# Output of a DFT surrogate for real and hypothetical materials

According to ML-DFT-r2SCAN, SrNi₂Ga₂ (space group I4/mmm) has a reflectance dip wavelength of 500 nm. At the ML-DFT-r2SCAN level, SiGe₂Pd₃Ru₆ (space group Fm-3m) shows a reflectance dip wavelength of 479 nm. According to ML-DFT-r2SCAN, Y3Se3Ga (space group Cmcm) has a reflectance dip wavelength of 457 nm. According to ML-DFT-r2SCAN, Mg₄Co₃Ni (space group P4/mmm) has a reflectance dip wavelength of 470 nm.